Estimates, from a fitted model

Columns: ML-estimated band gap [electron volts]; ML-estimated average volume per atom [Å³]; ML-estimated modulus of elasticity [GPa]
Al2SnGeS6 2.25, 23.1, 44.0
ZnCl0.04I1.96O6 3.96, 14.92, 40.8
Bi13Tl9Se24 0.13, 29.2, 53
InTlI3 2.13, 40.2, 18.7
Cu2Tl0.01Lu0.99RuO6 0.63, 10.85, 161
In0.1Ga0.9As 1.26, 23.1, 104
La0.9Gd0.1H2.9 2.00, 11.35, 100
Ga0.4In0.6N 1.61, 13.68, 188
Al0.96Ga0.04As 2.24, 22.7, 104
C2/m HoTl2As2S7 1.87, 25.2, 35.3
Ge2H6Se 4.23, 15.29, 15.6
P21/c Ba4LaGe3FeSe13 1.40, 28.9, 44.2
Ba1.4Ag0.6Cu2RhF12 2.03, 13.56, 46.9
ZnH4Sb2IN5 2.69, 15.33, 34.9
GeSe0.36O0.64 1.70, 18.88, 53
CdNa2Si2Se6 2.69, 26.3, 30.2